We used a machine-learned model to estimate what the named method would give for every value below; these are not calculations or measurements. Some random noise has been added.

For the work of separation for an overlayer of Al(111) on TiSi-ended Mn5Si3-type Ti5Si3(0001) with B at 12.5 atoms per nm² at the buried interface (remark: this method has passed no lab check, and failed one on pairs that react), the surrogate r2SCAN+rVV10 value is 2.62 J/m².
The surrogate r2SCAN result for the interfacial work of separation (both surfaces relaxed, impurity retained by the one that binds it more strongly) of the Au(111)/C40-type VSi2(0001) junction incorporating 5.6e14 atoms/cm² of S (remark: not checked against measurements) is about 0.4 J/m2.
Estimated relaxed separation work for an overlayer of Cu(111) on B-ended aluminium diboride-type TaB2(0001) with an amount of P equivalent to 0.38 ML at the buried interface (remark: not checked against measurements) (surrogate r2SCAN): 1.0 J/m².
In the surrogate HSE06 description of a complex of C substituting for O and a single Bi atom replacing O at nearest-neighbour separation in ZnO (P63mc), the neutral-state binding energy is about 2.2 eV.
Here the pair binding energy (energy of the isolated neutral defects minus that of the neutral pair) for the nearest-neighbour pair of P on the O sublattice and substitutional Te on the O site in ZrO2 (P21/c) is given by surrogate HSE06 as 1.24 eV.
Surrogate r2SCAN | the Rh(111)/TiSi(110) (FeB structure) boundary decorated with F at a dose of 9.0e14 cm^-2 (remark: not checked against measurements) | impurity-modified work of separation | 2.3 J/m²
For GaN (P63mc) with one Cd atom in place of a host Ga atom sitting right next to an interstitial Na atom, we find the surrogate HSE06 association energy (energy released on pairing, with all species neutral) to be about 4.0 eV.
[surrogate HSE06] The pair binding energy (neutral charge states, negative if unbound) for a pair of adjacent defects in bulk hexagonal BN comprising substitutional H on the N site and the Ti_i defect is 3.67 eV.
According to surrogate HSE06, the pairing energy (isolated neutral defects minus neutral pair, positive if bound) for interstitial Sc as a nearest neighbour of the Mg_Si substitutional defect in SiGe, ordered as zinc blende (the real alloy is random) equals 2.5 eV.
Modelling the complex formed when an extra Li atom between lattice sites joins the vacancy-dopant cluster S4V in Si (Fd-3m) with surrogate HSE06, one finds that the neutral-interstitial binding energy is 1.4 eV.
Here the separation energy per unit area (after relaxation, impurity kept on the side that minimizes the energy) for rutile-type GeO2(100) covered first with S at an areal density of 4.0 nm^-2 and then with Au(001) (remark: this method failed a lab check: a work of adhesion's change between two substrates) is given by surrogate r2SCAN+rVV10 as about 0.2 J/m2.
In the surrogate r2SCAN description of one Be atom in place of a host Si atom at the plane of contact between Y (hcp) and Si(001) (remark: an idealized interface), the solute segregation energy (energy with the dopant at its preferred interface site less that with it in the semiconductor) is -1.8 eV.
